Surrogate-model predictions

Q: What does estimated r2SCAN+rVV10 give for the ZrGe$_{2}$(010) [Cmcm]/HfH$_{2}$(101) [I4/mmm] interface?
A: The work of separation is 2.64 J/m².

Task: estimate the estimated r2SCAN+rVV10 result for the NbO(100) [Pm-3m]/PtSn(10-10) [P6$_{3}$/mmc] interface.
Answer: work of separation 2.18 J/m²

Q: What does estimated r2SCAN+rVV10 give for the Ti$_{5}$Te$_{4}$(100) [I4/m]/MgB$_{2}$(0001) [P6/mmm] interface?
A: The work of separation is 1.97 J/m².

Task: estimate the estimated r2SCAN+rVV10 result for the PbI$_{2}$(0001) [P6$_{3}$mc]/BiOCl(001) [P4/nmm] interface.
Answer: work of separation 0.2 J/m²